Si on the Be site in ordered BeGe₀.₅Si₀.₅P₂ (space group I4̄) was studied in ML-HSE06 hybrid DFT (remark: further charges may be stable), where its transition level above valence band (+1/0) equals 1.54 eV. Within ML-r2SCAN meta-GGA, Cr₃As₂Te₅ (space group P2₁/m) is found to have a mean lattice thermal conductivity with one isotope of each element at 300 K by the Boltzmann equation in r2SCAN of 5.4 W/(m K). Within ML-r²SCAN+rVV10 with HSE06 band edges, the NdOCl(001)/Ba₃TiS₅(001) heterointerface (remark: 4f levels left out) is found to have a valence offset (film less substrate) of -2.70 eV. Within ML-r²SCAN+rVV10 with HSE06 band edges, Ti₃SiC₂(0001) on an AgInSe₂(110) substrate (remark: this method failed a lab check) is found to have an electron barrier of -0.39 eV. the GdB₆–BeTe(001) interface was studied in ML-r²SCAN with HSE06 band edges (remark: this method failed a lab check; 4f levels left out), where its electron barrier equals 1.51 eV. amorphous Ge₀.₂₃As₀.₂Te₀.₁₂Se₀.₄₅ was studied in ML-r²SCAN with HSE06's shift (remark: a learned potential made the glass; this method failed a lab check), where its predicted Tauc gap equals 1.20 eV. Within ML-r2SCAN meta-GGA, a (110)-oriented surface of Nb₃Zn₃C (space group Fd3̄m) is found to have a surface energy of 2.42 J/m². the RuAl(110)–BaSO₄(001) interface was studied in ML-r²SCAN+rVV10 with HSE06 band edges, where its electron barrier equals 3.86 eV. Within ML-r2SCAN meta-GGA, Ba₃GaN₃H₂ (space group P2₁) (temperature: 300) is found to have a mean lattice thermal conductivity with one isotope of each element at 300 K by the Boltzmann equation in r2SCAN of 1.40 W/(m K). amorphous Sc₀.₀₅Se₀.₇₃S₀.₂₂ was studied in ML-r²SCAN+rVV10 (remark: a learned potential made the glass), where its formation energy equals -0.01 eV/atom. Within ML-r²SCAN+U, SrTi2(PO4)2 (space group P-3) is found to have a bulk modulus of 72 GPa. Rb₂(O₂)Br (space group C2/m) was studied in ML-r²SCAN+rVV10, where its mean electron effective mass equals 8.5 electron masses.